C16H19ClO2S in P-1
functional: ML-r2SCAN+rVV10
DOS effective mass m*<sub>DOS</sub> (holes): 9.3 m₀

RuGaZnTh<sub>3</sub>Hf in P4mm
functional: ML-DFT (r2SCAN)
longitudinal wave velocity: 3.63 km s⁻¹

Sn<sub>7</sub>V<sub>2</sub>Ba<sub>7</sub>C<sub>7</sub>O<sub>12</sub> in P-1
functional: ML-r2SCAN+rVV10
elastic stiffness C44: 26.2 GPa

AlGa<sub>6</sub>Eu in P4/mmm
functional: ML-DFT (r2SCAN)
imaginary part of the interband dielectric function at 1.25 eV: 36.7

ZrCu<sub>2</sub>Cs<sub>2</sub>S<sub>4</sub> in C2/m
functional: ML-DFT (r2SCAN)
electron effective mass for density of states calculations: 0.89 m₀

K<sub>2</sub>TeCl<sub>6</sub> in Fm-3m, evaluated at temperature T = 300 K
functional: ML-r2SCAN+rVV10
heat capacity at constant volume (C<sub>v</sub>): 1.44 MJ/(m³ K)

Hf<sub>4</sub>Rh<sub>2</sub>MnRb<sub>3</sub>O<sub>14</sub> in C2/m
functional: ML-DFT (r2SCAN)
elastic stiffness C13: 34 GPa

TiSrO<sub>3</sub> in Pm
functional: ML-r2SCAN shifted to the HSE06 gap
index of refraction for c-polarized light (589 nm): 2.24

Cu4PSe4I in I-4
functional: ML-hybrid DFT (HSE06)
n: 3.01

CoMgF<sub>4</sub> in I4<sub>1</sub>/a
functional: ML-r2SCAN+U and HSE06
centre of the most intense infrared absorption band: 389 1/cm

Ga<sub>4</sub>InPt<sub>3</sub>Ca<sub>2</sub> in P-4m2
functional: ML-DFT (r2SCAN)
imaginary part of the interband dielectric function at 0.5 eV: 80

Hf<sub>7</sub>Cu<sub>7</sub>Si<sub>14</sub>Pd<sub>7</sub>Ru<sub>2</sub>Pt<sub>3</sub> in I-4m2
functional: ML-DFT (r2SCAN)
absorption cross section per unit volume of a small sphere in water from 700 to 1350 nm: 4.78 μm²/μm³